Estimates for ideal, clean interfaces

surrogate r2SCAN+rVV10 predicts that Pm-3n Nb3Au(111) on P63/mmc AuSn(0001) has an interfacial work of separation of 3.52 J/m².

surrogate r2SCAN+rVV10 predicts that a P6_3/mmc Ti2AlC(0001)/P6_3mc BeO(0001)A junction (remark: this method failed a lab check: work of separation) has an interfacial work of separation of 3.14 J/m².